# ML estimates

crystal, symmetry, method, remark, result
H11C13Br2ClO, "P-1, no. 2", ML-r2SCAN+rVV10, -, m_e* 5.5 mₑ
"non-crystalline Bi–Ta–La–O (26.8 at.% Bi, 5.7 at.% Ta, 5.3 at.% La and 62.3 at.% O)", -, ML-r2SCAN+rVV10, a learned potential made the glass, energy of formation from the elements -1.99 eV atom⁻¹
Na(110)/MoO2(010) (tugarinovite type), -, ML-r2SCAN+rVV10, this method failed a lab check, work of separation 1.45 J/m^2
β-Ga2O3/β-(AlxIn1−x)2O3 (x = 0.75) heterojunction on a (010) β-Al0.25Ga1.75O3 substrate, -, an ML model of a dielectric-dependent hybrid + SOC, this method failed a lab check, conduction band offset (β-Al1.5In0.5O3 relative to β-Ga2O3) 0.79 eV
non-crystalline GeAsTe (atomic ratio Ge:As:Te = 15:44:41), -, ML-r2SCAN with HSE06's shift, a learned potential made the glass; this method failed a lab check, predicted Tauc gap 0.69 eV
HfMg2Ge, "Cmcm, no. 63", ML-r2SCAN meta-GGA, -, bulk elastic modulus 78 GPa
amorphous In51Hf24Al14Sn11 oxide, -, ML-r2SCAN+rVV10, a learned potential made the glass, energy of formation from the elements -2.47 eV atom⁻¹
RhCu7Al6, "R-3m, no. 166", ML-r2SCAN meta-GGA, -, predicted energy band gap 0.00 eV